According to ML-r²SCAN+U, Cr(Te2O5)(HTeO3) [Pnma] has an estimated band gap of 3.05 eV.
At the ML-r²SCAN+U and HSE06 level, Ga4Cr2O9 [No. 165] shows a low-frequency dielectric constant of 13.0.